At the ML-HSE level, CuAlO2 (P-3) shows an electronic permittivity of 4.22.

At the ML-r2SCAN with HSE06 band edges level, a V3Rh contact to ZnSe (001) (remark: this method failed a lab check) shows an electron barrier of 1.33 eV.

At the ML-r2SCAN+rVV10 with HSE06 band edges level, the V (110) (Im-3m)/CuNbO3 (110) (C2/m) interface (remark: this method failed a lab check) shows an electron barrier of 0.45 eV.

According to ML-HSE06 + spin-orbit coupling, the Cd0.9375Zn0.0625Te/Hg0.5Mg0.5Se0.125Te0.875 heterojunction, strained to Zn0.125Cd0.875Te (001) (remark: this method failed a lab check) has an electron barrier from the first layer into the second of -0.28 eV.

According to ML-r²SCAN, a-ZrO2 with an Y3Zr metal gate, with 7 interfacial O atoms per nm² (remark: a learned potential made the glass; this method failed a lab check) has an effective work function of 3.51 eV.

At the ML-r2SCAN+rVV10 with HSE06 band edges level, Mg on the Cu site in Cu2InAlTe4 (#121) (growth conditions giving the lowest defect formation energy) (remark: further charges may be stable) shows a formation energy with Fermi level in mid gap of 0.56 eV.

According to ML-HSE, Lu on the Te site in Zn4Te3S (#100) (remark: further charges may be stable) has a transition level above valence band (0/-1) of 1.25 eV.

At the ML-r2SCAN+rVV10 level, NH4BaBr3 (P1) shows a hole mass of 2.60 m_e.

According to ML-r2SCAN+rVV10, glassy Zr–B–H (77 at.% Zr, 13 at.% B and 10 at.% H, 3.199 g/cc) (remark: a learned potential made the glass) has a formation energy of 0.11 eV/atom.

At the ML-r2SCAN with HSE06 band edges level, interstitial O in Zn3AsON3 (#8) (growth conditions giving the lowest defect formation energy) (remark: further charges may be stable) shows a formation energy with Fermi level in mid gap of 3.82 eV.

At the ML-r²SCAN level, the Ba4Zn3GaH17 (0 1 1) surface (#4) (from the bulk band edges) shows an ionization energy of 5.32 eV.

According to ML-r²SCAN, FePd2Be15 (#166) has a shear modulus of 125 GPa.

According to ML-r2SCAN with HSE06 band edges, a Mo2N contact to AlGaN2 (0001) (remark: this method failed a lab check) has an electron barrier of 1.81 eV.

According to ML-HSE06 + spin-orbit coupling, the GaSb0.75As0.25/InAs heterojunction, strained to GaAs (001) (remark: this method failed a lab check) has a hole barrier from the first layer into the second of 0.56 eV.

At the ML-HSE06 + spin-orbit coupling level, the In0.9375Al0.0625As0.875Sb0.125/AlSb heterojunction, strained to GaSb (001) (remark: this method failed a lab check) shows a hole barrier from the first layer into the second of -0.10 eV.

According to ML-r²SCAN, glassy Y0.69Ti0.18La0.13Ox (remark: a learned potential made the glass) has a static dielectric constant of 20.6.